These calculated values have been blurred a little, so none is exact

At the approximate HSE06 level, In at a site normally held by Si adjacent to the Si_i defect in silicon shows a neutral complex dissociation energy of 1.41 eV.
At the approximate HSE06 level, substitutional aluminum on the hafnium sublattice next to a tantalum atom occupying a hafnium site in HfZrO4 (Pc) (an ordered alloy) (remark: the host may rearrange around Al_Hf–Ta_Hf(+2); the host may rearrange around Al_Hf(+1)) shows a pair binding energy for a Fermi level at the host's own trapped hole's level of 0.11 eV.
At the approximate HSE06 level, the Al_Sn substitutional defect adjacent to substitutional Al on the Sn site in rutile SnO2 shows a binding energy with pair and constituents neutral of 0.47 eV.
According to approximate HSE06, a nearest-neighbor pair of chlorine on the oxygen site and carbon substituting for oxygen in alpha-Al2O3 (remark: C_O–Cl_O(+7) has rearranged away from the named sites; C_O–Cl_O(+7) may not be converged; the host may rearrange around C_O–Cl_O(+7); C_O(+6) may not be converged) has a charge-conserving binding energy for C_O(+6) + Cl_O(+1) → C_O–Cl_O(+7) of -2.5 eV.
According to approximate HSE06, C at a site normally held by Ge in the first coordination shell of one B atom in place of a host Ge atom in diamond-cubic Ge (Fd-3m) has a complex binding energy for total charge -1 of -0.34 eV.
According to approximate HSE06, one Si atom in place of a host Hf atom next to a single La atom replacing Hf in hafnon (HfSiO4) has a neutral-state association energy of 1.09 eV.
According to approximate HSE06, a nearest-neighbor pair of a H atom at an interstitial site and a H interstitial in 2H-WSe2 (P63/mmc) has a binding energy (positive if they attract) (H_i(+1) + H_i(+1) → H_i–H_i(+2)) of -0.11 eV.
At the approximate HSE06 level, the Ca_Y-V_O pair in cubic Y2O3 (Ia-3) shows a binding energy for Ca_Y(-1) + v_O(+1) → Ca_Y–v_O(0) of 0.59 eV.